| formula | theory | remark | electron injection barrier [eV] |
|---|---|---|---|
| Ti$_{3}$Au contact on 3C-SiC (001) | ML-r²SCAN with HSE06 band edges | this method failed a lab check | 0.23 |
| LaGa$_{2}$ contact on β-Ga$_{2}$O$_{3}$ (010) | ML-r²SCAN with HSE06 band edges | this method failed a lab check | 0.14 |
| MoN contact on AlGaN$_{2}$ (0001) | ML-r²SCAN with HSE06 band edges | this method failed a lab check | 1.34 |
| WB contact on GaP (001) | ML-r²SCAN with HSE06 band edges | this method failed a lab check | 1.21 |
| Ru$_{2}$Si contact on 6H-SiC (0001) | ML-r²SCAN with HSE06 band edges | this method failed a lab check | 1.10 |
| NiZn on 6H-SiC(0001) | ML-r²SCAN with HSE06 band edges | this method failed a lab check | 1.13 |
| WB$_{2}$ contact on GaP (110) | ML-r²SCAN with HSE06 band edges | this method failed a lab check | 1.06 |
| Pt$_{2}$Sn$_{3}$ contact on CdTe (001) | ML-r²SCAN with HSE06 band edges | this method failed a lab check | 0.41 |
| ScNi2 on 4H-SiC(0001) | ML-r²SCAN with HSE06 band edges | this method failed a lab check | 1.40 |
| CuAl on Si(001) | ML-r²SCAN with HSE06 band edges | this method failed a lab check | 0.51 |
| HfGe on InP(001) | ML-r²SCAN with HSE06 band edges | this method failed a lab check | 0.33 |
| Hf$_{3}$Si$_{2}$ contact on β-Ga$_{2}$O$_{3}$ (100) | ML-r²SCAN with HSE06 band edges | this method failed a lab check | 0.11 |
| Bi contact on AlN (000$\bar{1}$) | ML-r²SCAN with HSE06 band edges | this method failed a lab check | 3.38 |
| Ni$_{3}$Sb contact on InAlP$_{2}$ (110) | ML-r²SCAN with HSE06 band edges | this method failed a lab check | 1.08 |
| YSe contact on AlGaN$_{2}$ (0001) | ML-r²SCAN with HSE06 band edges | this method failed a lab check | 1.14 |
| RhSn$_{2}$ contact on Si (001), with interfacial Au | ML-r²SCAN with HSE06 band edges | this method failed a lab check | 0.66 |